Predictions of a model fitted to DFT for known or invented materials (not calculations).

* non-crystalline hafnium zirconium scandium silicon oxide (Zr/(Hf+Zr+Sc+Si) = 0.22, Sc/(Hf+Zr+Sc+Si) = 0.2, Si/(Hf+Zr+Sc+Si) = 0.1): ML-r²SCAN with HSE06's shift (remark: a learned potential made the glass; this method failed a lab check) estimated band gap energy by the Tauc method 5.4 eV
* Sr4ZnPt3O12 (space group Fm-3m, No. 225): ML-r²SCAN plasma frequency ω_p 1.5 eV
* Nb2CoIrGe2 (space group Pm): ML-r²SCAN estimated band gap E_g 0.9 eV
* PdAlTe2 (space group C2/m, No. 12): ML-r²SCAN+rVV10 plasma frequency ω_p 3.3 eV
* Ag3VSeS3 (space group R3m, No. 160), temperature: 300 K: ML-r²SCAN+rVV10 isotopically pure lattice thermal conductivity 1.2 W m⁻¹ K⁻¹
* monolayer InSe on Re(10-10): ML-r²SCAN+rVV10 with HSE06 band edges (remark: this method failed a lab check) Schottky barrier Φ_n 1.0 eV
* MoTeO6 (space group Pc), Nb on Mo's site, in the growth that favours it most: ML-r²SCAN with HSE06 band edges (remark: further charges may be stable) formation energy with the Fermi level at midgap 2.1 eV
* Pd2Ga in contact with GaP (110): ML-r²SCAN with HSE06 band edges (remark: this method failed a lab check) Schottky barrier Φ_n 1.3 eV
* Ag2HgSiSe4 (space group P2_1, No. 4): ML-r²SCAN effective mass (holes) 1.1 mₑ
* LaCo2Sb2 (space group I4/mmm, No. 139), (1 1 2) slab: an ML model of the study of adsorption in HSE06 (starting from r²SCAN's structures) HSE06 adsorption energy of OH -0.7 eV
* Ca4Sc3MnO10 (space group C2/c, No. 15): ML-HSE06 estimated band gap E_g 3.1 eV
* BaCuNi5Ge2Pd3 (space group P3m1): ML-r²SCAN estimated band gap E_g 0.0 eV